# Properties predicted by machine learning for possibly hypothetical materials (not calculations)

Q: What does ML-r²SCAN+rVV10 give for a Ta (110) coating on ReO3 (110) (remark: this method failed a lab check)?
A: The work of separation is 4.11 J m-2.

Task: estimate the ML-r²SCAN+rVV10 result for a Ru (0001) coating on Si2N2O (010) (remark: this method failed a lab check).
Answer: work of separation 2.50 J m-2